Estimates for ideal, clean interfaces

{"compound": "P63/mmc Pt2B(0001) on P63mc ZnO(11-20)", "method": "estimated r2SCAN+rVV10", "remark": "this method failed a lab check: work of separation", "work of separation [J/m²]": 1.8}